Estimated by a model fitted to DFT

| compound | method | remark | result |
|---|---|---|---|
| Ni2B(110)/LuPd(111) stack | ML-r2SCAN+rVV10 | - | separation work 3.75 J/m² |
| TiSi2(010) [Cmcm]/Co2B(211) stack | ML-r2SCAN+rVV10 | - | separation work 4.27 J/m² |
| WSi2(110) (molybdenum disilicide type) covered by Mg(0001) | ML-r2SCAN+rVV10 | this method has passed no lab check, and failed one on pairs that react | ideal work of separation (W_sep) 2.1 J/m² |
| ZrSi2(010)/AlN(11-20) stack | ML-r2SCAN+rVV10 | this method failed a lab check: work of separation | separation work 3.25 J/m² |
| Ca(110)/body-centered cubic W(100) stack | ML-r2SCAN+rVV10 | - | separation work 2.28 J/m² |
| Ir3Si4(100)/Y2BiO2(001) stack | ML-r2SCAN+rVV10 | - | separation work 2.96 J/m² |
| Er(0001)/Au(110) stack | ML-r2SCAN+rVV10 | - | separation work 3.79 J/m² |
| Pnma InSbS3(001) on I-4 InPS4(100) | ML-r2SCAN+rVV10 | - | separation work 0.19 J/m² |
| Ti-terminated TiB2(0001) (aluminium diboride type) covered by Ga(010) | ML-r2SCAN+rVV10 | this method has passed no lab check, and failed one on pairs that react | ideal work of separation (W_sep) 4.01 J/m² |
| Ge(111)/Nd2O3(0001) stack | ML-r2SCAN+rVV10 | - | separation work 0.72 J/m² |
| P63/mmc Be(10-11) on Pm-3m TiRu(100) | ML-r2SCAN+rVV10 | - | separation work 4.4 J/m² |
| MgPd(111)/Co2AlSi2(01-11) stack | ML-r2SCAN+rVV10 | - | separation work 2.76 J/m² |
| CuAu(001)/NaHoS2(10-14) stack | ML-r2SCAN+rVV10 | this method failed a lab check: work of separation | separation work 1.47 J/m² |
| Ta2Si(211)/Ti2GaN(10-10) stack | ML-r2SCAN+rVV10 | - | separation work 2.33 J/m² |
| Fe4N(100)/Mg(10-10) stack | ML-r2SCAN+rVV10 | - | separation work 2.55 J/m² |
| Ta(110)/LaGaO3(001) stack | ML-r2SCAN+rVV10 | this method failed a lab check: work of separation | separation work 2.97 J/m² |
| YTaO4(010) (M′-fergusonite type) covered by Nb(110) | ML-r2SCAN+rVV10 | this method failed a lab check: a work of adhesion's change between two substrates | ideal work of separation (W_sep) 1.53 J/m² |
| Ti2AlN(0001)/hexagonal C(0001) stack | ML-r2SCAN+rVV10 | - | separation work 2.01 J/m² |
| Sc3InN(110)/Ni3Si(110) stack | ML-r2SCAN+rVV10 | - | separation work 3.89 J/m² |
| cubic TaN(100)/ZnAl2Te4(100) stack | ML-r2SCAN+rVV10 | this method failed a lab check: work of separation | separation work 0.53 J/m² |
| NiSi3P4(100)/CaCO3(10-14) stack | ML-r2SCAN+rVV10 | - | separation work 0.28 J/m² |
| Pm-3m TbHg(111) on R-3c Ga2O3(10-11) | ML-r2SCAN+rVV10 | this method failed a lab check: work of separation | separation work 3.34 J/m² |
| ThRh3(100)/ZrRu(100) stack | ML-r2SCAN+rVV10 | - | separation work 5.57 J/m² |
| GaAs(110)/Sc2Te3(001) stack | ML-r2SCAN+rVV10 | - | separation work 1 J/m² |
| Hf5Si3(0001)/Ir(100) stack | ML-r2SCAN+rVV10 | - | separation work 5.47 J/m² |
| Er(0001)/Pt(110) stack | ML-r2SCAN+rVV10 | - | separation work 5.67 J/m² |
| K2Te(111)/Ca2Ge(100) stack | ML-r2SCAN+rVV10 | - | separation work 0.55 J/m² |
| rhombohedral Ga2O3(10-11)/Bi2MgO6(100) stack | ML-r2SCAN+rVV10 | - | separation work 1.36 J/m² |
| NbO(100)/LuMg(100) stack | ML-r2SCAN+rVV10 | - | separation work 2.63 J/m² |
| Cu3Au(110)/Li(100) stack | ML-r2SCAN+rVV10 | - | separation work 2.5 J/m² |
| ZrC(110) (rock salt type) covered by TiAl(101) | ML-r2SCAN+rVV10 | this method has passed no lab check, and failed one on pairs that react | ideal work of separation (W_sep) 3.91 J/m² |
| Fm-3m ScAs(100) on P42/n Zr3Ge(100) | ML-r2SCAN+rVV10 | - | separation work 2.21 J/m² |